Calculated results with some random noise added

compound & symmetry & system & functional & transition level above valence band (0/-1) [eV] \\
\hline
polar orthorhombic HfO$_{2}$ & Pca2$_{1}$ & (H$_\text{i}$ + Ta$_\text{Hf}$) complex & approximate HSE06 & 5.34 \\